orthorhombic Ta3Co6Ge2Sn (space group Immm, no. 71) / ML-DFT-r2SCAN / estimated E_gap: 0.00 eV
rhombohedral Pd3BiTe (space group R3, no. 146) / ML-DFT-r2SCAN / estimated E_gap: 0.00 eV
trigonal La3Zn3Ga5FeRu4 (space group P-31c, no. 163) / ML-DFT-r2SCAN / estimated E_gap: 0.00 eV
CaGa2SnAs4 (space group I-42m) / ML-r2SCAN+rVV10 / estimated E_gap: 0.32 eV
triclinic Cs5K6Na4As15O45 (space group P-1, no. 2) / ML-DFT-r2SCAN / estimated E_gap: 3.82 eV
trigonal LiYbCu2P2 (space group P-3m1, no. 164) / ML-DFT-r2SCAN / estimated E_gap: 0.00 eV
tetragonal Zn4TeS3 (space group I-42m, no. 121) / ML-DFT-r2SCAN / estimated E_gap: 2.15 eV
rhombohedral Cu3ZnMg3 (space group R-3m, no. 166) / ML-DFT-r2SCAN / estimated E_gap: 0.00 eV
Ba2Ag6In (space group P-3m1) / ML-DFT-r2SCAN / estimated E_gap: 0.00 eV
monoclinic rubidium niobate (space group Cm, no. 8) / ML-DFT-r2SCAN / estimated E_gap: 3.01 eV
monoclinic Ca2Mg3Ir2Ga (space group Cm, no. 8) / ML-DFT-r2SCAN / estimated E_gap: 0.00 eV
tetragonal Mg2U2BeCBr5 (space group P4/mmm, no. 123) / ML-r2SCAN+rVV10 / estimated E_gap: 0.00 eV
monoclinic C2O8NCl (space group P2_1/m, no. 11) / ML-r2SCAN+rVV10 / estimated E_gap: 2.88 eV
BaSi3Ag2Pt5 (space group Cmcm) / ML-DFT-r2SCAN / estimated E_gap: 0.00 eV
orthorhombic Cs5Pu5Mn2Cd3Te15 (space group Cmcm, no. 63) / ML-r2SCAN+rVV10 / estimated E_gap: 0.45 eV
BaAl2S4 (space group R-3m) / ML-DFT-r2SCAN / estimated E_gap: 1.93 eV